Surrogate-model predictions

formula  symmetry  case  method  remark  result
4H-SiC  P63mc, hexagonal  As–Ga defect pair (As_C–Ga_Si)  ML-predicted HSE06  -  pairing energy (positive if bound) for As_C⁺ + Ga_Si⁻ ⇌ (As_C–Ga_Si)⁰ 0.56 eV
m-HfO2  -  As–La defect pair (As_O–La_Hf)  surrogate HSE06  shallow levels aren't counted  (+/2+) thermodynamic transition level above the valence band edge 2.31 eV
SnO2  P42/mnm, tetragonal  Ba hopping between interstitial positions, rutile, q=+2  estimated HSE06  -  migration barrier 1.5 eV
baddeleyite (ZrO2)  -  Y–Mn defect pair (Y_Zr–Mn_i)  ML-HSE06  shallow levels aren't counted  (2-/-) thermodynamic transition level above the valence band edge 4.77 eV
hexagonal GaN  -  Zr–Li defect pair (Zr_Ga–Li_i)  estimated HSE06  -  pairing energy (positive if bound) for Fermi level in the middle of the gap -0.37 eV
Al2O3  R-3c  Mn migration by the interstitial mechanism, corundum, charge +4  ML-predicted r2SCAN  -  migration barrier 3.66 eV
wurtzite AlN  P63mc  Ag on Al's site next to W on Al's site  ML-predicted HSE06  -  pairing energy (positive if bound) for Ag_Al²⁻ + W_Al⁰ ⇌ (Ag_Al–W_Al)²⁻ 0.32 eV